Estimates for ideal, clean interfaces

Dy(10-10) grown on BaWO<sub>4</sub>(001) by surrogate r2SCAN+rVV10 (remark: this method failed a lab check: work of separation) -> work of separation per unit area 1.3 J m⁻²
InSb(110) grown on ferroelectric orthorhombic ZrO<sub>2</sub>(110) by surrogate r2SCAN+rVV10 -> work of separation per unit area 0.6 J m⁻²
Pr(0001) grown on Ni(100) by surrogate r2SCAN+rVV10 -> work of separation per unit area 3.4 J m⁻²
Rb<sub>2</sub>HgO<sub>2</sub>(110) grown on Si(110) by surrogate r2SCAN+rVV10 -> work of separation per unit area 1.8 J m⁻²
Nb<sub>2</sub>AlC(0001) grown on LaCu<sub>2</sub>(10-11) by surrogate r2SCAN+rVV10 -> work of separation per unit area 3.2 J m⁻²
CeO<sub>2</sub>(111) grown on cubic GaN(111)A by surrogate r2SCAN+rVV10 -> work of separation per unit area 1.8 J m⁻²
Pa(110) grown on Al<sub>5</sub>C<sub>3</sub>N(0001) by surrogate r2SCAN+rVV10 (remark: this method failed a lab check: work of separation) -> work of separation per unit area 2.5 J m⁻²
CoSi<sub>2</sub>(110) grown on MgSe(100) by surrogate r2SCAN+rVV10 (remark: this method failed a lab check: work of separation) -> work of separation per unit area 0.6 J m⁻²